* LaCuS2 in P3m1: ML-r2SCAN formation energy -1.63 eV per atom
* half-Heusler NiTiSi, Si_Ti–Ti_Si double antisite, charge: 0: ML-r2SCAN energy to exchange two nearby atoms 4.47 eV
* Gd2Ba21O24 in P2/m, No. 10, (001) surface: ML-r2SCAN ionization potential 2.88 eV
* a-Mg–As–Te (6 at.% Mg, 12 at.% As and 82 at.% Te): ML-HSE06 (remark: a learned potential made the glass) estimated gap without tail states 1.22 eV
* a-Si-Mg-O-N (cation ratio Si:Mg = 87:13, N/(N+O) = 0.32): an ML model of a learned potential density 2.60 g/cm³
* Ag3Sr3GePO9 in P3m1, No. 156: ML-r2SCAN mean linear thermal expansion at 300 K 10.9 ppm/K
* PbMnP2O6 in C2/c, (11-1) surface, from the bulk band edges: ML-r2SCAN+U ionization potential 5.94 eV
* Bi2Ni in C2/m, No. 12: ML-r2SCAN resistivity at 300 K 38.8 μΩ cm
* arsenic(01-12)–single-layer palladium disulfide interface: ML-r2SCAN+rVV10 unrelaxed work of separation 0.34 J/m²
* SiSeS in C2/m, No. 12, As(Se), in the growth limit that most favours this defect: ML-r2SCAN+rVV10 with HSE06 band edges (remark: further charges may be stable) formation energy with Fermi level in mid gap 1.22 eV
* a-P-In-B-O-N (cation ratio P:In:B = 72:16:12, N/(N+O) = 0.68): ML-r2SCAN+rVV10 (remark: a learned potential made the glass) Young's modulus 133 GPa
* rhodium monoarsenide in P63/mmc, No. 194: ML-r2SCAN+rVV10 estimated band gap 0.00 eV
* SiAsO3 in R-3, No. 148, (2-1-13) surface, from the bulk band edges: ML-r2SCAN+rVV10 ionization potential 6.37 eV
* monolayer SnS on ZrTe2: ML-r2SCAN+rVV10 with HSE06 band edges (remark: this method failed a lab check) electron barrier 1.76 eV
* Ti5Te6Se2 in C2/m, No. 12: ML-r2SCAN+rVV10 formation energy -0.96 eV per atom
* RbCa12O10F5 in P4/mmm, (201) surface: ML-r2SCAN surface energy 0.75 J/m²